Estimates, from a fitted model

For each compound: ML-estimated highest optical mode frequency [cm^-1]; ML-estimated tensile modulus [GPa]; ML-estimated volume per atom [Å³ per atom]
P63/mmc CaCuSi: 330 97 20
CaCd5As2P2: 250 77 23
Mo0.05Gd0.95SF: 380 131 17.0
AuCMn: 880 125 13.8
Ti3GaC2: 670 299 12.5
PbO0.6S0.4: 350 48.5 23
Sr3Ni5: 250 62 22
Mg2CoH6: 2000 136 7.3
P213 K3AlTe3: 310 18.5 39
Sr3Pr2Fe2O9: 680 150 14.0
Sr2Ti2ZnO7: 780 183 12.3
CdIn2WSeS5: 400 50.0 23
Cr3Ag2SnS8: 390 74 19.1
CaIr0.6Rh0.4O3: 680 170 11.3
Mg2Fe4Si5O18: 1000 183 11.0
calcium iron hydride (Fm-3m): 1800 115 9.7
bismuth arsenide: 150 57 28
P3121 Se0.98S0.02: 280 26.3 27
BaPtS3: 380 43.9 24
Cs4Ga2GeSe7: 310 21.9 35
Ga2PdSe4: 290 52 24
BaSi6Ru3: 470 201 16.3
KBiSe1.88Te0.12: 170 45.8 31
LiBr0.1Cl0.9: 230 48.9 17.7